Approximate values from a learned model.

| compound | symmetry | method | estimated band gap E_g [eV] |
|---|---|---|---|
| O40S7Sb16Zr | P1, no. 1 | ML-HSE | 3.77 |